Crystal, Symmetry, Functional, Energy offset of the second conduction band from the first [eV]
rhombohedral ZnZr(SO4)3, "R3c, rhombohedral", ML-r2SCAN, 0.00
cubic ruthenium tin hydride RuSn2H6, "Fm-3m, cubic", ML-r2SCAN+rVV10, 1.12
orthorhombic ScSbTe3, "Pnma, orthorhombic", ML-r2SCAN+rVV10, 0.00
monoclinic cesium aluminum sulfide CsAlS2, "C2/c, monoclinic", ML-r2SCAN+rVV10, 0.35
cubic potassium bismuth oxide K3BiO3, "I-43m, cubic", ML-r2SCAN, 0.00
orthorhombic potassium barium hydride K5BaH7, "Cmcm, orthorhombic", ML-r2SCAN, 0.08
orthorhombic Sm2CuAs2O9, "Amm2, orthorhombic", ML-r2SCAN, 1.93
triclinic Ag2SeBr8, "P-1, triclinic", ML-r2SCAN+rVV10, 0.50